Estimated by a model fitted to DFT

ML-predicted HSE06 run on wurtzite GaN [P63mc], complex of an extra N atom between lattice sites and Sc on the Ga sublattice at nearest-neighbour separation finished: charge-conserving binding energy for Sc_Ga(0) + N_i(0) → Sc_Ga–N_i(0) = 0.52 eV
estimated HSE06 run on zinc-blende GaAs [F-43m], P substituting for As adjacent to one F atom in place of a host As atom finished: binding energy with the Fermi level at mid-gap = 0.18 eV
surrogate HSE06 run on orthorhombic Si2N2O, phosphorus replacing a silicon atom paired with a Li_i interstitial finished: binding energy (positive if they attract) (P_Si(+1) + Li_i(+1) → P_Si–Li_i(+2)) = -0.79 eV
ML-predicted HSE06 run on zinc-blende BN, complex of substitutional Sb on the B site and interstitial F at nearest-neighbour separation finished: neutral binding energy = 4.37 eV
surrogate HSE06 run on 4H-SiC, Co on Si's site next to interstitial F finished: binding energy evaluated at the valence band's top = 0.49 eV
surrogate HSE06 run on monoclinic ZrO2, complex of Cd on the Zr sublattice and a single F interstitial at nearest-neighbour separation finished: binding energy for Cd_Zr(0) + F_i(+1) → Cd_Zr–F_i(+1) = 1.06 eV
surrogate HSE06 run on rutile SnO2 [P42/mnm], nearest-neighbor pair of a S_O substitution and calcium replacing a tin atom finished: energy lowering upon pairing, Ca_Sn(-2) + S_O(0) → Ca_Sn–S_O(-2) = 0.34 eV
ML-predicted HSE06 run on monoclinic HfO2, Sc-on-Hf substitution with the N_i defect as its nearest neighbour finished: binding energy (positive if they attract) (between neutral defects) = 2.57 eV
ML-predicted HSE06 run on α-Al2O3 [R-3c], Cl on O's site next to interstitial O finished: neutral-state association energy = 4.41 eV
ML-estimated HSE06 run on diamond, Fe at a C site paired with a P atom occupying a C site finished: binding energy (positive if they attract) (Fe_C(-1) + P_C(+1) → Fe_C–P_C(0)) = 0.88 eV
ML-estimated HSE06 run on beta-Ga2O3 [C2/m], nearest-neighbor pair of interstitial Ga and Sn at a Ga site finished: binding energy with the Fermi level at the conduction band's bottom = -0.23 eV
ML-estimated HSE06 run on wurtzite ZnO, nearest-neighbour pair of a single Li interstitial and one Cu atom in an interstitial position finished: binding energy (positive if they attract) (Cu_i(+1) + Li_i(+1) → Cu_i–Li_i(+2)) = -0.27 eV